{"compound": "Sr2Nb2O7", "space_group": "Fd-3m", "system": "(211) surface", "method": "ML-DFT-r2SCAN", "VBM depth below vacuum [eV]": 4.89}